Lu$_{12}$Si$_3$TeAs$_2$Se$_6$ (P4mm, tetragonal) by ML-r2SCAN meta-GGA → cohesive energy 5.29 eV/atom
Pd4AuBi2 (C2/m) by ML-r2SCAN meta-GGA → reflectance (650 nm) 60.2 %